Surrogate-model predictions

estimated r²SCAN run on GaN (P63mc), Re migration by the vacancy mechanism, wurtzite, on Ga's site, paired with a vacancy of Ga, charge -2 finished: migration barrier = 2.5 eV
surrogate r²SCAN run on zinc-blende ZnS, Be interstitial migration, charge state +2 finished: migration barrier = 0.79 eV
estimated HSE run on HfSiO4 (I41/amd), Sr migration by the interstitial mechanism, zircon-type, charge +2 finished: migration barrier = 0.63 eV
ML-r²SCAN run on zinc-blende ZnSe, Au interstitial migration, charge state -1 finished: migration barrier = 0.76 eV
surrogate r²SCAN run on diamond-cubic C, vacancy-mediated Te diffusion on the C sublattice, charge state +1 finished: migration barrier = 10.53 eV
ML-estimated HSE run on YOF (R-3m), Au migration by the interstitial mechanism, rhombohedral, charge +1 finished: migration barrier = 1.38 eV
ML-HSE run on hexagonal BN, Co interstitial migration, charge state +3 finished: migration barrier = 0.78 eV
surrogate r²SCAN run on SiC (F-43m), Hf migration by the vacancy mechanism, 3C, on C's site, paired with a vacancy of C, charge 0 finished: migration barrier = 5.5 eV
surrogate r²SCAN run on TiSi2 (Fddd), F migration by the interstitial mechanism, C54 finished: migration barrier = 0.83 eV
surrogate r²SCAN run on tetragonal SnO, Pt interstitial migration, charge state +1 finished: migration barrier = 0.8 eV
surrogate r²SCAN run on wurtzite BeO, vacancy-mediated Mo diffusion on the Be sublattice, charge state 0 finished: migration barrier = 2.63 eV
ML-predicted r²SCAN run on orthorhombic NiSi, vacancy-mediated Ag diffusion on the Ni sublattice finished: migration barrier = 2.57 eV
ML-HSE run on zinc-blende GaSb, vacancy-mediated Sr diffusion on the Ga sublattice, charge state -4 finished: migration barrier = 2.36 eV
ML-estimated r²SCAN run on Ge (Fd-3m), Lu migration by the vacancy mechanism, diamond-cubic, on Ge's site, paired with a vacancy of Ge, charge 0 finished: migration barrier = 2.13 eV
ML-predicted r²SCAN run on β-Ga2O3, vacancy-mediated Ni diffusion on the Ga sublattice, charge state +4 finished: migration barrier = 3.02 eV
estimated HSE run on garnet Y3Al5O12, La interstitial migration, charge state +3 finished: migration barrier = 1.51 eV
surrogate HSE run on bixbyite In2O3, Nb interstitial migration, charge state +2 finished: migration barrier = 1.78 eV
ML-estimated r²SCAN run on zinc-blende ZnTe, N interstitial migration, charge state +1 finished: migration barrier = 0.76 eV
surrogate HSE run on diamond-cubic Si, vacancy-mediated Se diffusion on the Si sublattice, charge state -2 finished: migration barrier = 1.95 eV
ML-estimated HSE run on orthorhombic YF3, Br interstitial migration, charge state +3 finished: migration barrier = 1.68 eV
ML-estimated r²SCAN run on TaC (Fm-3m), Sn migration by the vacancy mechanism, rock-salt, on Ta's site, paired with a vacancy of Ta finished: migration barrier = 4.81 eV
ML-predicted r²SCAN run on fluorite-type CaF2, vacancy-mediated Sc diffusion on the Ca sublattice, charge state -1 finished: migration barrier = 2.44 eV
ML-predicted r²SCAN run on polar orthorhombic HfO2, vacancy-mediated As diffusion on the O sublattice, charge state +3 finished: migration barrier = 2.1 eV
ML-estimated HSE run on GeO2 (P42/mnm), In migration by the vacancy mechanism, rutile, on Ge's site, paired with a vacancy of Ge, charge -5 finished: migration barrier = 2.53 eV
estimated r²SCAN run on tetragonal ZrO2, Au interstitial migration, charge state +3 finished: migration barrier = 2.23 eV
ML-predicted r²SCAN run on θ-Al2O3, Ta interstitial migration, charge state 0 finished: migration barrier = 0.69 eV
ML-estimated r²SCAN run on fcc Rh, vacancy-mediated Re diffusion on the Rh sublattice finished: migration barrier = 2.03 eV
ML-estimated r²SCAN run on anatase TiO2, F interstitial migration, charge state +1 finished: migration barrier = 1.6 eV
ML-predicted r²SCAN run on zinc-blende InP, vacancy-mediated Cd diffusion on the In sublattice, charge state -4 finished: migration barrier = 1.79 eV
surrogate HSE run on BAs (F-43m), Cu migration by the interstitial mechanism, zinc-blende, charge 0 finished: migration barrier = 1.01 eV
ML-estimated r²SCAN run on Y2O3 (Ia-3), Cl migration by the vacancy mechanism, bixbyite, on O's site, paired with a vacancy of O, charge +1 finished: migration barrier = 2.69 eV
estimated r²SCAN run on zinc-blende AlAs, Au interstitial migration, charge state -1 finished: migration barrier = 0.8 eV